- a-As₄₀Se₃₃Ge₁₅Ag₁₂: ML-r²SCAN+rVV10 (remark: a learned potential made the glass) mean bond length 2.53 Å